ML-r²SCAN predicts that the Nb-Ga-Rh-Cu compound NbGaRhCu [I-4m2, #119] has a product of resistivity and electron mean free path along the least favourable axis of 77 ×10⁻¹⁶ Ω m². ML-r²SCAN gives Mo2PtGe2 [Immm] a product of resistivity and electron mean free path along the least favourable axis of 31.2 ×10⁻¹⁶ Ω m². ML-r²SCAN predicts that MnCoGe2 (manganese cobalt germanide) [P21, #4] has a product of resistivity and electron mean free path along the least favourable axis of 43.1 ×10⁻¹⁶ Ω m². ML-r²SCAN gives P2Ir6Ni [P-6m2] a product of resistivity and electron mean free path along the least favourable axis of 17.3 ×10⁻¹⁶ Ω m². ML-r²SCAN gives the Pd-In-Ti compound Pd2In3Ti2 [P4/mmm, #123] a product of resistivity and electron mean free path along the least favourable axis of 43.4 ×10⁻¹⁶ Ω m². ML-r2SCAN+rVV10 gives Ca5GeP2O [Cmc21, #36] a product of resistivity and electron mean free path along the least favourable axis of 634 ×10⁻¹⁶ Ω m². ML-r2SCAN+rVV10 predicts that BiVS (bismuth vanadium sulfide) [C2/m, #12] has a product of resistivity and electron mean free path along the least favourable axis of 123 ×10⁻¹⁶ Ω m². ML-r²SCAN gives Mn4CuC2 (manganese copper carbide) [Cmcm, #63] a product of resistivity and electron mean free path along the least favourable axis of 35.4 ×10⁻¹⁶ Ω m². ML-r²SCAN predicts that Ti6NbIn2 [P-3m1] has a product of resistivity and electron mean free path along the least favourable axis of 37.8 ×10⁻¹⁶ Ω m². ML-r²SCAN gives CaMgSi2 (calcium magnesium silicide) [Pnma, #62] a product of resistivity and electron mean free path along the least favourable axis of 80 ×10⁻¹⁶ Ω m². ML-r²SCAN predicts that Hf4CrC4 (hafnium chromium carbide) [I4/m, #87] has a product of resistivity and electron mean free path along the least favourable axis of 30.7 ×10⁻¹⁶ Ω m². ML-r²SCAN gives the Mg-Ac-Pd compound MgAcPd2 [P4/mmm, #123] a product of resistivity and electron mean free path along the least favourable axis of 17.7 ×10⁻¹⁶ Ω m². ML-r²SCAN gives the Ca-Sc-Zn compound CaScZn6 [P4/mmm, #123] a product of resistivity and electron mean free path along the least favourable axis of 13.2 ×10⁻¹⁶ Ω m². ML-r²SCAN predicts that the Ni-Rh-Ga compound NiRhGa2 [P4/mmm, #123] has a product of resistivity and electron mean free path along the least favourable axis of 13.1 ×10⁻¹⁶ Ω m². ML-r²SCAN predicts that Mn4Ga4Ni15HgPd [P4mm, #99] has a product of resistivity and electron mean free path along the least favourable axis of 17.9 ×10⁻¹⁶ Ω m². ML-r²SCAN predicts that Eu2Ni3PdP4 (europium nickel palladium phosphide) [P-4m2, #115] has a product of resistivity and electron mean free path along the least favourable axis of 30.7 ×10⁻¹⁶ Ω m². ML-r²SCAN gives Ba6Ca2In3Ag12Sn17 [P4/mbm, #127] a product of resistivity and electron mean free path along the least favourable axis of 77 ×10⁻¹⁶ Ω m². ML-r2SCAN+rVV10 gives the Gd-Tl-Ga-Bi compound Gd5Tl5GaBi3 [P3m1, #156] a product of resistivity and electron mean free path along the least favourable axis of 119 ×10⁻¹⁶ Ω m². ML-r²SCAN predicts that the Ga-Sc-Ni compound GaSc2Ni6 [C2/m, #12] has a product of resistivity and electron mean free path along the least favourable axis of 18.6 ×10⁻¹⁶ Ω m². ML-r²SCAN gives the Mg-Au-In compound Mg5AuIn [P4/mmm, #123] a product of resistivity and electron mean free path along the least favourable axis of 15.2 ×10⁻¹⁶ Ω m². ML-r²SCAN predicts that the Nb-Cu-Sn compound Nb3CuSn [P21/m, #11] has a product of resistivity and electron mean free path along the least favourable axis of 29.6 ×10⁻¹⁶ Ω m². ML-r²SCAN predicts that the Sc-Zr-Ag compound Sc5ZrAg4 [P4/mmm, #123] has a product of resistivity and electron mean free path along the least favourable axis of 30.1 ×10⁻¹⁶ Ω m². ML-r2SCAN+rVV10 predicts that TaWSeS3 [Pm, #6] has a product of resistivity and electron mean free path along the least favourable axis of 287 ×10⁻¹⁶ Ω m². ML-r²SCAN gives the Ni-Pd-Au compound NiPd4Au6 [C2/m, #12] a product of resistivity and electron mean free path along the least favourable axis of 18.1 ×10⁻¹⁶ Ω m². ML-r²SCAN gives the Co-Ni-Pd-Rh compound Co7NiPd20Rh20 [Cm, #8] a product of resistivity and electron mean free path along the least favourable axis of 15.1 ×10⁻¹⁶ Ω m². ML-r²SCAN gives the Cu-In compound Cu7In3 [C2/m, #12] a product of resistivity and electron mean free path along the least favourable axis of 11.5 ×10⁻¹⁶ Ω m². ML-r²SCAN gives the Ta-Mo-Ni compound Ta3MoNi2 [Fmm2, #42] a product of resistivity and electron mean free path along the least favourable axis of 14.5 ×10⁻¹⁶ Ω m². ML-r²SCAN gives the Ca-Sr-Rh-Al compound CaSrRh2Al2 [P4mm, #99] a product of resistivity and electron mean free path along the least favourable axis of 39.8 ×10⁻¹⁶ Ω m². ML-r²SCAN predicts that Zr6IrCo [I4/mmm] has a product of resistivity and electron mean free path along the least favourable axis of 21.4 ×10⁻¹⁶ Ω m². ML-r2SCAN+rVV10 predicts that Pt3Ge2Te [Pnma, #62] has a product of resistivity and electron mean free path along the least favourable axis of 38.4 ×10⁻¹⁶ Ω m². ML-r²SCAN gives Ti2KN2 [C2/m] a product of resistivity and electron mean free path along the least favourable axis of 97 ×10⁻¹⁶ Ω m². ML-r²SCAN predicts that SrAuGa11 [C2/m] has a product of resistivity and electron mean free path along the least favourable axis of 16.2 ×10⁻¹⁶ Ω m².